# ML estimates for possibly hypothetical materials

Ti3Ir2In3 [P-62m] | ML-r2SCAN meta-GGA | plasma frequency 2.6 eV
MgSnNi4Al2 [P4/mmm] | ML-r2SCAN meta-GGA | plasma frequency 6.3 eV
Sn7Ag [P63/mcm] | ML-r2SCAN meta-GGA | plasma frequency 6.8 eV
Fe4Os3Ir9 [Pm-3n] | ML-r2SCAN meta-GGA | plasma frequency 3.1 eV
Ba4GeBr3 [P2/c] | ML-r2SCAN+rVV10 | plasma frequency 2.5 eV
Sc3Zn7Ni5Ir3 [P4/mmm] | ML-r2SCAN meta-GGA | plasma frequency 3.4 eV
MgMoSi4 [Immm] | ML-r2SCAN meta-GGA | plasma frequency 3.3 eV
WNbRhCu [Pmmm] | ML-r2SCAN meta-GGA | plasma frequency 6.1 eV
Ba7In2P2 [Cmmm] | ML-r2SCAN meta-GGA | plasma frequency 1.4 eV
Co5Ni3 [P4/mbm] | ML-r2SCAN meta-GGA | plasma frequency 6.4 eV
Mg4IrCu2 [R-3m] | ML-r2SCAN meta-GGA | plasma frequency 5.1 eV
YCu6Ge2 [P4/mmm] | ML-r2SCAN meta-GGA | plasma frequency 5.6 eV
Hf4CrAg4Ru3 [P4/mmm] | ML-r2SCAN meta-GGA | plasma frequency 3.1 eV
TiNbCr [Imma] | ML-r2SCAN meta-GGA | plasma frequency 3.2 eV
BaInAu [P-6m2] | ML-r2SCAN meta-GGA | plasma frequency 4.1 eV
RhInSn [F-43m] | ML-r2SCAN meta-GGA | plasma frequency 7.3 eV
ZrNiCu4 [F-43m] | ML-r2SCAN meta-GGA | plasma frequency 2.8 eV
HfTa3Ga2 [Ama2] | ML-r2SCAN meta-GGA | plasma frequency 3.2 eV
HfNi6Al [P4/mmm] | ML-r2SCAN meta-GGA | plasma frequency 3.0 eV
Sc4Pb3 [I-43d] | ML-r2SCAN meta-GGA | plasma frequency 0.7 eV
Ba5AuN [C2/c] | ML-r2SCAN meta-GGA | plasma frequency 1.3 eV
La4Ni2N [C2/m] | ML-r2SCAN meta-GGA | plasma frequency 2.6 eV
Y3CF3 [R-3] | ML-r2SCAN meta-GGA | plasma frequency 1.7 eV
LaMnAs11 [Cmcm] | ML-r2SCAN meta-GGA | plasma frequency 2.4 eV